Surrogate-model predictions

Calculations on substitutional Ga on the Ti sublattice paired with La on the Ti site in anatase TiO2 with surrogate HSE06 yield a binding energy (positive if they attract) (between neutral defects) of 0.83 eV.

Calculations on interstitial Ru atoms, q = +3 in ZrO2 (P21/c) (monoclinic) with estimated r2SCAN yield a rate-limiting migration barrier of 3.25 eV.

With ML-HSE06, we obtain for the C interstitial and Y on the Ga sublattice on neighbouring sites in zinc-blende GaAs a binding energy of the 0 complex of 0.39 eV.

Calculations on a complex of an arsenic atom occupying a titanium site and a carbon interstitial in antiferrodistortive SrTiO3 with ML-predicted HSE06 (remark: shallow levels aren't counted) yield a ε(+1/0) measured down from the conduction band edge of 0.48 eV.

Calculations on Pd on Ge's site next to Sn on Ge's site in zinc-blende SiGe (an ordered alloy) with ML-HSE06 yield a binding energy of the +1 complex of 0.1 eV.

With estimated HSE06, we obtain for a complex of substitutional scandium on the zirconium sublattice and a missing oxygen atom in HfZrO4 (Pc) (an ordered alloy) (remark: shallow levels aren't counted) a thermodynamic +1/0 level above the valence band of 4.05 eV.

Calculations on Hf on B's site next to Sn on B's site in h-BN (P63/mmc) with estimated HSE06 (remark: shallow levels aren't counted) yield a depth of the -1/-2 level below the CBM of 0.44 eV.

With estimated HSE06, we obtain for Fe on Al's site next to Hf on Al's site in alpha-Al2O3 (R-3c) a binding energy with the Fermi level at the valence band's top of -0.8 eV.

With ML-HSE06, we obtain for a vacancy of C next to interstitial vanadium (V, which isn't a vacancy) in C (Fd-3m) a binding energy Eb (Va(C)⁻¹ + vanadiumᵢ⁰ → (Va(C)–vanadiumᵢ)⁻¹, positive = bound) of 7.86 eV.

Calculations on Cl on Se's site next to Ti on Zn's site in cubic ZnSe with surrogate HSE06 yield a binding energy (positive if they attract) (between neutral defects) of 0.38 eV.

With ML-predicted HSE06, we obtain for vanadium at an interstitial site next to substitutional nitrogen on the oxygen site in wurtzite BeO a binding energy (positive if they attract) (N_O(0) + vanadium_i(+2) → N_O–vanadium_i(+2)) of 3.35 eV.

Calculations on interstitial tin diffusion in SiC (P63mc) (4H, charge +1) with estimated r2SCAN yield an activation energy for migration of 3.12 eV.